Rough figures, taken from calculations and perturbed at random

| compound | system | theory | remark | result |
|---|---|---|---|---|
| cubic ZnS | Al on Zn's site next to a vacancy of S | approximate HSE06 | - | binding energy (positive if they attract) (Al_Zn(+1) + v_S(-2) → Al_Zn–v_S(-1)) 1.39 eV |
| β-Ga2O3 | Ta_int [+5] | approximate r2SCAN | In r2SCAN a form with the displaced host atom further from the guest, or the host further rearranged, lies up to 0.3 eV below the lowest compact form; The r2SCAN search in 240 sites also met a path whose top is at only about 1.6 eV | kinetic barrier to long-range diffusion (along [0 1 0]) 1.91 eV |